# Values estimated by a neural network for materials that may not exist

ScMoN2 (space group Fd-3m)
functional: ML-r2SCAN meta-GGA
bulk modulus B0: 274 GPa